compound & space group & method & Poisson ratio \\
\hline
GeTe2 & Pnnm, No. 58 & ML-r²SCAN & 0.290 \\
Li3TiN2 & Ia-3, No. 206 & ML-r²SCAN & 0.201 \\
SrIn2Na6PtB2 & R-3m & ML-r²SCAN & 0.284 \\
Cu15Sb4As6O40 & P1, No. 1 & ML-r²SCAN & 0.307 \\
Zr3NiN & Cmcm & ML-r²SCAN & 0.278 \\
Ba3SrAu & Cm, No. 8 & ML-r²SCAN & 0.272 \\
CoIrGa2 & Fm-3m, No. 225 & ML-r²SCAN & 0.357 \\
Al3GeTe2 & P21/m, No. 11 & ML-r²SCAN & 0.256 \\